Estimated by a model fitted to DFT

ML-predicted r2SCAN+rVV10 predicts that the Ni<sub>2</sub>Si (001) (Pnma)/PdSi (011) (Pnma) interface has a W<sub>sep</sub> of 2.9 J/m².
ML-predicted r2SCAN+rVV10 gives the LaGa<sub>2</sub> (10-12) (P6/mmm)/Fe<sub>3</sub>O<sub>4</sub> (100) (Fd-3m) interface a W<sub>sep</sub> of 1.7 J/m².
ML-predicted r2SCAN+rVV10 predicts that the Zr<sub>3</sub>Te (100) (I-4)/ZrSiS (001) (P4/nmm) interface has a W<sub>sep</sub> of 1.8 J/m².
ML-predicted r2SCAN+rVV10 predicts that Pm-3m NbO(110) on P63/mmc Ti2InN(0001) has a W<sub>sep</sub> of 2.4 J/m².
ML-predicted r2SCAN+rVV10 gives the Ra (110) (Im-3m)/Y<sub>3</sub>GaO<sub>6</sub> (110) (Cmc2<sub>1</sub>) interface (remark: this method failed a lab check: work of separation) a W<sub>sep</sub> of 0.8 J/m².
ML-predicted r2SCAN+rVV10 predicts that the Co (110) (Fm-3m)/ScSb (100) (Fm-3m) interface has a W<sub>sep</sub> of 2.2 J/m².
ML-predicted r2SCAN+rVV10 predicts that the PtF<sub>4</sub> (110) (Fdd2)/PdF<sub>4</sub> (110) (Fdd2) interface has a W<sub>sep</sub> of 1.6 J/m².
ML-predicted r2SCAN+rVV10 gives the Pt (111) (Fm-3m)/HfSiS (001) (P4/nmm) interface a W<sub>sep</sub> of 1.9 J/m².
ML-predicted r2SCAN+rVV10 gives the Ni<sub>2</sub>B (101) (I4/mcm)/Ni<sub>3</sub>S<sub>2</sub> (10-11) (R32) interface a W<sub>sep</sub> of 2.8 J/m².
ML-predicted r2SCAN+rVV10 gives the Pb (111)–delafossite-type PtCoO<sub>2</sub> (11−20) interface (remark: this method has passed no lab check, and failed one on pairs that react) a W<sub>sep</sub> of 1.7 J/m².
ML-predicted r2SCAN+rVV10 predicts that P4/mmm FePd(001) on Pm-3m FeCo(110) has a W<sub>sep</sub> of 5.5 J/m².
ML-predicted r2SCAN+rVV10 gives the Y<sub>5</sub>Ge<sub>3</sub> (0001) (P6<sub>3</sub>/mcm)/NbN (10-10) (P-6m2) interface a W<sub>sep</sub> of 2.3 J/m².